Estimates for ideal, clean interfaces

Task: estimate the ML-r2SCAN+rVV10 result for Zr3AlN (001) (Cmcm) on a terbium arsenide (100) (Fm-3m) substrate.
Answer: work of separation per unit area 2.05 J/m^2